Surrogate-model predictions for known or invented materials

| formula | space group | case | functional | remark | result |
|---|---|---|---|---|---|
| AgInS₂(101)/CuInTe₂(001), fit 2 | - | - | ML-r²SCAN+rVV10 with HSE06 band edges | - | band offset VBM(AgInS₂) − VBM(CuInTe₂) -0.88 eV |
| (001) SrLaAlGeO₆ surface | P4/nmm | from the bulk band edges | ML-r²SCAN | - | valence band maximum below the vacuum level 4.73 eV |
| Os₃Hf/amorphous ZrO₂ interface, interfacial oxygen 2 nm⁻² | - | - | ML-r²SCAN | a learned potential made the glass; this method failed a lab check | effective work function (EWF) 4.17 eV |
| amorphous La₀.₈Zr₀.₂O₁.₆/monolayer MoS₂ | - | - | ML-r²SCAN with hybrid band edges | a learned potential made the glass; this method failed a lab check | band offset CBM(La₀.₈Zr₀.₂O₁.₆) − CBM(MoS₂) 3.67 eV |
| CsNaLiCuTe₂ | P4̄m2 | - | ML-HSE06+D3 | - | E_form -0.91 eV/atom |
| Er₁₅V₄InC₂S₂₂ | Cmc2₁ | Ga_{C} center, growth conditions giving the lowest defect formation energy | ML-r²SCAN+rVV10 with HSE06 band edges | further charges may be stable | E_form (E_F at midgap) 1.97 eV |
| Pd(001) on RuB2(210) (ruthenium diboride structure) | - | - | ML-r²SCAN+rVV10 | this method failed a lab check | work of separation 3.91 J m⁻² |
| amorphous SiO2/HfO2 with an oxide layer of 50% Sn and 50% Ti, at 10.9×10¹⁴ cations/cm² | - | - | ML-r²SCAN | a learned potential made the glass; this method failed a lab check; the HfO2 is largely crystalline | ΔVt -0.115 V |